Machine-learning estimates for real and hypothetical materials (not simulated directly)

We ran ML-r²SCAN+rVV10 on Ta10AsSe3 in P4mm and found that its states at Fermi level is 0.545 per eV per atom.